* CuBSnTe4 [I-4], Cu on Sn's site: ML-r²SCAN+rVV10 with HSE06 band edges (remark: further charges may be stable) acceptor ionization energy (0/-) 0.10 eV
* (001) melilite-type Eu₂P₃N₇ surface: ML-r²SCAN surface energy σ 1.54 J/m2
* BaAl₄O₇ [#31]: ML-r²SCAN effective mass (holes) 7.4 m_0
* Fr₂Gd₂MgZn₂Se₇ [#156]: ML-r²SCAN+rVV10 modulus of elasticity in shear 21.1 GPa
* TbMnGe₂ [#63]: ML-r²SCAN E_form -0.59 eV/atom
* non-crystalline Sn₂₅.₉Mg₃.₇Si₂.₇W₁.₇O₆₆: ML-r²SCAN+rVV10 (remark: a learned potential made the glass) energy of formation -1.95 eV/atom
* La5Si2C2 [Pbam]: ML-r²SCAN room-temperature resistivity 201 μΩ·cm
* Ag₂GeO₃(010)/CsPbF₃(110) heterojunction, fit 3: ML-r²SCAN+rVV10 with HSE06 band edges valence band offset of Ag₂GeO₃ with respect to CsPbF₃ -0.66 eV
* AlZn₇GaHg₂Te₁₂ [#2]: ML-r²SCAN predicted bandgap 1.29 eV
* ZnO(0001)–ScIr interface: ML-r²SCAN with HSE06 band edges (remark: this method failed a lab check) barrier height ΦBn -0.73 eV
* Co₂CTe [#122]: ML-r²SCAN modulus of elasticity in shear 37.0 GPa
* Sc₁₅Zn₅B₁₂Pd₈ [#11]: ML-PBEsol room-temperature resistivity 77 μΩ·cm
* magnesium dititanate [#36]: ML-HSE06 ε_inf 4.40
* copper(II) titanate [#4]: ML-r²SCAN predicted bandgap 0.87 eV
* (101) In₂GeTe surface [#122], from the bulk band edges: ML-HSE06 ionization potential (IP) 4.93 eV
* LaCo₂Zn [#194]: ML-r²SCAN predicted bandgap 0.00 eV